A fitted model's guesses for real and hypothetical materials (not calculations):

## Cu2Ag3In4 (C2/m)
ML-DFT-r2SCAN results
Im ε_inter at ħω = 2 eV: 18.3

## Rh16Zr11Hf33 (P2/m)
ML-DFT-r2SCAN results
solar-weighted absorptance of an optically thick sample: 41.3 %